Neural-network predictions for possibly hypothetical materials (not first-principles results)

[ML-r2SCAN shifted to the HSE06 gap] NdSc2Ag3O6 (#23): refractive index at 589 nm = 2.27
[ML-r2SCAN with spin–orbit coupling] Se8H6Br2HgB4 (#113): valence spin splitting = 9.43 meV